Properties predicted by machine learning for possibly hypothetical materials

Crystal & Symmetry & Theory & Shear modulus [GPa] \\
\hline
LaNi$_4$Ga$_8$ & I4/mmm & ML-r2SCAN & 61 \\